Machine-learning estimates for real and hypothetical materials

With ML-r2SCAN, we obtain for Y₂Zr₃Ge₃(010) surface in Pccm, #49 an E_vac − EF of 3.62 eV. With ML-r2SCAN, we obtain for Ni₃V₂(21-1) surface in C2/m, #12 an E_vac − EF of 4.64 eV. Calculations on La₃₈ZrRu₂₁(210) surface in Pm-3m, #221 with ML-r2SCAN yield an E_vac − EF of 2.64 eV. Calculations on SrZnSi(10-10) surface in P6₃/mmc, #194 with ML-r2SCAN yield an E_vac − EF of 2.85 eV. Calculations on the (210) surface of MnFeBe2 in Fm-3m with ML-r2SCAN yield an E_vac − EF of 4.29 eV. Calculations on ZrCuRu(103) surface in Imma, #74 with ML-r2SCAN yield an E_vac − EF of 4.05 eV. With ML-r2SCAN, we obtain for ScTiRu₄ZrSi(113) surface in P4/mmm, #123 an E_vac − EF of 3.86 eV. With ML-r2SCAN, we obtain for the (331) surface of NiMn2 in Fm-3m an E_vac − EF of 4.14 eV.